Crystal & Space group & System & Functional & Result \\
\hline
AlCa₃Sb₄P₉ & #56 & (010) face & ML-r²SCAN & adsorption energy of NH3 by r2SCAN -1.01 eV \\
ordered Sc₀.₈In₀.₂N & #87 & (210) face & ML-RPBE & adsorption energy of O by RPBE 0.96 eV \\
Mg2ZnIn3 & Cm & (010) surface & ML-r²SCAN & adsorption energy of H by r2SCAN 0.05 eV \\
CoV₂Si₂ & #71 & (110) face & ML-RPBE & adsorption energy of C by RPBE 1.70 eV \\